ML estimates for possibly hypothetical materials:

formula & symmetry & method & zero-frequency electronic birefringence Δn(0) \\
\hline
SrCaSeTe & Pmm2, no. 25 & ML-r2SCAN+rVV10 shifted to the HSE06 gap & 0.0061 \\
K₃Na₂PuO₆ & P1̄, no. 2 & ML-r2SCAN shifted to the HSE06 gap & 0.0179 \\
CsLa2AgSe4 & Cmcm & ML-r2SCAN+rVV10 shifted to the HSE06 gap & 0.074 \\
Rb₂K₅O₂I₃ & I4/mmm, no. 139 & ML-r2SCAN+rVV10 shifted to the HSE06 gap & 0.028 \\
B₁₆H₁₇BrN₂O₄ & P1̄, no. 2 & ML-r2SCAN+rVV10 shifted to the HSE06 gap & 0.119 \\
CsTaCl₆ & C2/c, no. 15 & ML-r2SCAN+rVV10 shifted to the HSE06 gap & 0.0117 \\
FrKMgF₄ & I4mm, no. 107 & ML-r2SCAN shifted to the HSE06 gap & 0.0044 \\
YFe3RhAs12 & P2/c & ML-r2SCAN shifted to the HSE06 gap + SOC & 0.157 \\